Surrogate-model predictions

Q: What does estimated HSE06 give for the nearest-neighbour configuration of a single Cl atom replacing N and a single As atom replacing Al in wurtzite AlN?
A: The binding energy (positive if they attract) (As_Al(0) + Cl_N(0) → As_Al–Cl_N(0)) is 3.01 eV.